Approximate values from a learned model for materials that may not exist:

[ML-r²SCAN] monoclinic Sr3Hf2TiP6 (space group C2/m): spectral reflectance R(λ) at 650 nm = 44.2 %